| Compound | Space group | Theory | Saturation magnetization [T] |
|---|---|---|---|
| hexagonal Ag$_{2}$MnSe$_{3}$S | P6$_{3}$/mmc | ML-r2SCAN+rVV10 | 0.002 |